Nb3YNd2Sr2O14 (#155) (calculated at 300 K) was studied in ML-r²SCAN, where its 50% thermal conductivity accumulation frequency equals 55.0 cm-1.

Within ML-r²SCAN, Al4GaIrIn (#123) is found to have an E_coh of 4.13 eV atom⁻¹.

La6Si2Ir (#69) was studied in ML-r²SCAN, where its universal anisotropic index equals 0.81.

Within ML-r²SCAN, Sc2Te5O13 (#2) is found to have an Eg (r2SCAN, no SOC) of 3.31 eV.